Mg2NaCsSb2 [P4mm] / ML-r²SCAN+rVV10 shifted to the HSE06 gap / long-wavelength birefringence 0.06
a-W21.6La9.7O47.4N21.3 / ML-r²SCAN+rVV10 (remark: a learned potential made the glass) / ⟨CN_cation⟩ 5.7
NaYIn2Cl6 [R3] / ML-r²SCAN+rVV10 / electron mass m* in the basal (ab) plane 1.5 m_0
MnTiMoO6 [P42nm] / ML-hybrid DFT (HSE06) / linear birefringence 0.12
La4CuSnSb [Cmcm] / ML-DFT (r2SCAN) / lowest of the three principal unscreened plasma energies 1.1 eV
Ca4Ge2Te3SO4 [Cc] / ML-r²SCAN shifted to the HSE06 gap / index of refraction at 589 nm 2.6
ordered Al0.875Ga0.125N [Cm] / ML-DFT (r2SCAN) / vibrational free energy F_vib at T = 600 K 30 meV/atom
KHgHF6 [P-1] / ML-DFT (r2SCAN) / predicted band gap with SOC 1.1 eV